crystal	space group	method	permittivity at 633 nm (ε1)
Pd3Ir2Co	C2	ML-r2SCAN	-20.3
Y2HfN3	P42/m	ML-r2SCAN	0.0
AuLi2Si	F-43m	ML-r2SCAN	-7.0
IrSn6Sc3La18	I4/mcm	ML-r2SCAN	-2.9